Properties predicted by machine learning for possibly hypothetical materials (not first-principles results):

Within ML-r²SCAN+rVV10, cubic Ni (111)/cubic CaF₂ (110), coincidence cell 4 (remark: this method failed a lab check) is found to have an ideal work of separation of 0.7 J m⁻². Within ML-r²SCAN+rVV10, hexagonal Ti₂GaN (0001)/orthorhombic ZrTe₅ (010) (remark: this method failed a lab check) is found to have an ideal work of separation of 2.3 J m⁻².